| Crystal | Space group | Theory | Remark | Result |
|---|---|---|---|---|
| bilayer Co5P2Se4 | - | ML-r2SCAN+rVV10 | this method failed a lab check | work of separation 0.462 J/m² |
| Sc(0001) in contact with α-cristobalite-structured SiO2(111) | - | ML-r2SCAN+rVV10 | this method failed a lab check | work of separation 2.14 J/m² |
| BCoSc2 | P21/m | ML-r2SCAN | - | shear modulus 43.6 GPa |
| a-SiO2/a-HfO2 heterostructure with a ternary oxide interlayer of 50 cation% Nd and 50 cation% Rb | - | ML-r2SCAN | a learned potential made the glass; this method failed a lab check; the HfO2 is largely crystalline | threshold shift -1.299 V |